Neural-network predictions for possibly hypothetical materials (not calculations)

As3CsHf2 (space group R-3m) / ML-r2SCAN+rVV10 / ρλ along the worst axis 204 ×10⁻¹⁶ Ω m²
Lu5Sc4Al (space group P4/mmm) / ML-r2SCAN / ρλ along the worst axis 89 ×10⁻¹⁶ Ω m²
GeMnPd (space group Cm) / ML-r2SCAN / ρλ along the worst axis 26.8 ×10⁻¹⁶ Ω m²
NiPtRh2 (space group P4/mmm) / ML-r2SCAN / ρλ along the worst axis 6.4 ×10⁻¹⁶ Ω m²
FeP6Si (space group C2/m) / ML-r2SCAN / ρλ along the worst axis 462 ×10⁻¹⁶ Ω m²
BiCrIrO6 (space group P42nm) / ML-r2SCAN+U / ρλ along the worst axis 280 ×10⁻¹⁶ Ω m²
Ag4FeGa6Sn (space group P-6m2) / ML-r2SCAN / ρλ along the worst axis 24.3 ×10⁻¹⁶ Ω m²
AgBaSn2 (space group R-3m) / ML-r2SCAN+rVV10 / ρλ along the worst axis 51 ×10⁻¹⁶ Ω m²
Pd6AgAl (space group P4/mmm) / ML-r2SCAN / ρλ along the worst axis 9.2 ×10⁻¹⁶ Ω m²
Ca2HfSe4Ta (space group P2/m) / ML-r2SCAN / ρλ along the worst axis 63 ×10⁻¹⁶ Ω m²
Au5Ca4Pt (space group P4/mmm) / ML-r2SCAN / ρλ along the worst axis 17.9 ×10⁻¹⁶ Ω m²
Al3Mn2Ru3 (space group Immm) / ML-r2SCAN / ρλ along the worst axis 45.1 ×10⁻¹⁶ Ω m²
Au3Zn2Bi2 (space group C2/m) / ML-r2SCAN / ρλ along the worst axis 18.9 ×10⁻¹⁶ Ω m²
Mn5Rh6Si (space group P63/m) / ML-r2SCAN / ρλ along the worst axis 27.7 ×10⁻¹⁶ Ω m²
Ca2Pd2Si (space group Immm) / ML-r2SCAN / ρλ along the worst axis 88 ×10⁻¹⁶ Ω m²
Ag2LaSi2 (space group R-3m) / ML-r2SCAN / ρλ along the worst axis 22.2 ×10⁻¹⁶ Ω m²
HfTi3C2 (space group P-3m1) / ML-r2SCAN / ρλ along the worst axis 25.3 ×10⁻¹⁶ Ω m²
BiCo2Sc8 (space group C2/m) / ML-r2SCAN / ρλ along the worst axis 52 ×10⁻¹⁶ Ω m²
MgMnPt6 (space group P4/mmm) / ML-r2SCAN / ρλ along the worst axis 9.6 ×10⁻¹⁶ Ω m²
C4Fe2GdY2 (space group Pnma) / ML-r2SCAN / ρλ along the worst axis 67 ×10⁻¹⁶ Ω m²
CuMgMnS4 (space group Imma) / ML-r2SCAN / ρλ along the worst axis 130 ×10⁻¹⁶ Ω m²
Pd2Sn3Sr (space group I4/mmm) / ML-r2SCAN / ρλ along the worst axis 35.7 ×10⁻¹⁶ Ω m²
CoNiV2 (space group Pmmm) / ML-r2SCAN / ρλ along the worst axis 11.6 ×10⁻¹⁶ Ω m²
Co7Pd2Sr3 (space group R-3m) / ML-r2SCAN / ρλ along the worst axis 40.6 ×10⁻¹⁶ Ω m²
Ag5Cu8Ni12O5 (space group Cmme) / ML-r2SCAN / ρλ along the worst axis 51 ×10⁻¹⁶ Ω m²
In3Si12Nb (space group P4/mmm) / ML-r2SCAN / ρλ along the worst axis 51 ×10⁻¹⁶ Ω m²
As2Pd5Pt (space group Cmmm) / ML-r2SCAN / ρλ along the worst axis 14.2 ×10⁻¹⁶ Ω m²
Ba4InPd (space group I4mm) / ML-r2SCAN / ρλ along the worst axis 69 ×10⁻¹⁶ Ω m²
Al2Rh4SnTi3 (space group I4mm) / ML-r2SCAN / ρλ along the worst axis 72 ×10⁻¹⁶ Ω m²
Al4CrMg3MnSe3 (space group R3m) / ML-r2SCAN / ρλ along the worst axis 284 ×10⁻¹⁶ Ω m²
MgNi8Ge2 (space group Cm) / ML-r2SCAN / ρλ along the worst axis 17.7 ×10⁻¹⁶ Ω m²
C2Cr3Mg2Ta (space group P3m1) / ML-r2SCAN / ρλ along the worst axis 159 ×10⁻¹⁶ Ω m²